Machine-learning estimates, not calculations

At the ML-estimated HSE06 level, Ca on Sn's site next to Si on Sn's site in rutile SnO2 shows a neutral complex dissociation energy of 1.09 eV. At the ML-estimated HSE06 level, Cl on the O site paired with a Li_i interstitial in wurtzite ZnO shows an equilibrium binding energy at the conduction band's bottom of -0.43 eV. According to ML-estimated HSE06, an extra O atom between lattice sites paired with one Ca atom in place of a host Al atom at nearest-neighbour distance in corundum (Al2O3) (remark: shallow levels aren't counted) has a position of the +1/0 level above the VBM of 0.91 eV. According to surrogate HSE06, La occupying one Sc site and Sr occupying one Sc site side by side in cubic Sc2O3 (Ia-3) has a binding energy in the neutral charge state of 0.14 eV. According to estimated r2SCAN, Cr migration by the interstitial mechanism in SiGe (F-43m) (ordered zinc-blende, charge 0) has a kinetic barrier to long-range diffusion of 1.03 eV. According to ML-estimated HSE06, K at an interstitial site adjacent to interstitial Co in alpha-GaN has a binding energy at E_F = mid-gap of -0.27 eV. At the estimated r2SCAN level, Ge atom at an interstitial site in charge state +2 in CaF2 (fluorite-type) shows an energy barrier for diffusion (excluding formation) of 1.77 eV. According to estimated HSE06, C on O's site next to Si on La's site in hexagonal La2O3 (P-3m1) has a binding energy (positive if they attract) (C_O(-1) + Si_La(+1) → C_O–Si_La(0)) of 1.34 eV. At the surrogate HSE06 level, the V_Zr defect and a single Al atom replacing Zr side by side in monoclinic ZrO2 (P21/c) shows a stabilization energy of the pair in Al_Zr(-1) + v_Zr(-4) → Al_Zr–v_Zr(-5) of 0.08 eV. At the ML-predicted HSE06 level, Ge on Si's site next to interstitial H in sinoite (Si2N2O) shows a binding energy when E_F lies at the valence band's top of 0.2 eV. At the ML-estimated r2SCAN level, Se_As–V_As pair carrying total charge 0 in InGaAs2 (ordered zinc-blende) shows a migration barrier of 2.49 eV. At the ML-predicted HSE06 level, interstitial nickel paired with an O_i interstitial in bixbyite In2O3 shows a binding energy (Fermi level at the conduction band's bottom) of 1.36 eV. At the ML-estimated HSE06 level, Zn substituting for Si paired with interstitial F at nearest-neighbour distance in 4H-SiC (P63mc) shows a binding energy (positive if they attract) (Zn_Si(-2) + F_i(-1) → Zn_Si–F_i(-3)) of -0.76 eV. At the ML-estimated r2SCAN level, Sn atom at an interstitial site with charge +4 in orthorhombic YF3 shows a rate-limiting migration barrier of 2.08 eV. According to ML-r2SCAN, N on the O site paired with a O vacancy, q = -1 in HfO2 (polar orthorhombic) has a migration energy of 2.88 eV. At the surrogate HSE06 level, an Ag atom occupying a Ge site paired with a missing Ge atom in argutite (GeO2) shows a binding energy (positive if they attract) (Ag_Ge(-1) + v_Ge(0) → Ag_Ge–v_Ge(-1)) of 1.94 eV. At the estimated HSE06 level, Hf on Al's site next to Zr on Al's site in rhombohedral LaAlO3 (remark: shallow levels aren't counted) shows a ε(+2/0) above the valence band maximum of 5.25 eV. According to ML-HSE06, the nearest-neighbour pair of one W atom in place of a host Zr atom and the As_Zr substitutional defect in HfZrO4 (Pc) (an ordered alloy) (remark: shallow levels aren't counted) has a position of the -3/-4 level above the VBM of 5.12 eV. According to ML-estimated HSE06, Y on the Ga sublattice next to the Na interstitial in ZB GaAs has an equilibrium binding energy at the conduction band's bottom of 0.11 eV. According to ML-HSE06, one Y atom in place of a host Be atom directly beside the F interstitial in wurtzite BeO has a complex binding energy, Y_Be(-1) + F_i(-1) → Y_Be–F_i(-2) of 2.24 eV. According to ML-r2SCAN, the interstitial Cr atom [+2] in rhombohedral YOF has a rate-limiting migration barrier of 1.58 eV. According to ML-r2SCAN, the +1 state of the interstitial Ru atom in cuprite Cu2O has a migration barrier of 0.83 eV. At the ML-estimated r2SCAN level, Cr migration by the vacancy mechanism in CoSi2 (Fm-3m) (fluorite-type, on Si's site, paired with a vacancy of Si) shows a long-range migration barrier of 1.98 eV. According to estimated HSE06, a vacancy left by a missing Cd atom and the Sr-on-Cd substitution on neighbouring sites in zinc-blende CdTe (F-43m) has a binding energy for all-neutral constituents of 0.42 eV.